Estimates, from a fitted model

# ML-estimated formation enthalpy [eV/atom]; ML-estimated atomic volume [Å³/atom]
intermetallic PuBi2: -0.58, 29.5
plutonium germanide PuGe [Pnma]: -0.74, 23.1
protactinium iodide PaI5: -1.01, 43.4
PuMo4Se2O14: -1.97, 16.02
intermetallic U7Cu9: 0.01, 17.89
ordered Cs1.5Na0.5UO4: -2.87, 18.59
intermetallic Pu31Pd20: -0.60, 23.7
yttrium thorium iron oxide Y2.63Th0.37Fe5O12: -2.61, 12.01
YPaS4: -2.01, 21.9
calcium uranium oxide CaUO4: -3.44, 13.30
potassium actinium fluoride KAcF4: -4.04, 17.28
rubidium sodium plutonium chloride Rb2NaPuCl6: -2.34, 31.0
Ra2AlF7: -4.07, 16.16
Th5Ge3: -0.77, 26.9
plutonium aluminum hydride PuAl0.87H2.03: -0.55, 13.19
thorium tin oxide ThSn2O6: -2.71, 13.49
ThTeO5: -2.44, 13.41
uranium cobalt sulfide UCoS4 [Pbcn]: -1.08, 19.19
ThAu: -0.70, 25.1
calcium uranium tungsten oxide Ca9U2W3O24: -3.15, 13.69
barium thorium oxide Ba2ThO4: -3.43, 19.25
intermetallic UIn: -0.17, 25.5
thorium germanide Th2Ge3: -0.74, 23.9
intermetallic U2Ti: -0.11, 19.53
uranium oxide U2O3: -3.39, 14.75
uranium molybdenum sulfide UMoS6: -0.98, 22.5
uranium titanium oxide U1.65Ti1.35O6: -3.54, 12.54
intermetallic ThBi5: -0.33, 31.9
strontium plutonium oxide SrPuO3: -3.45, 15.48
Cs2LiPuCl6: -2.38, 30.0
NpBrO5: -1.62, 16.70
Sr2Tb2U2O11: -3.56, 14.78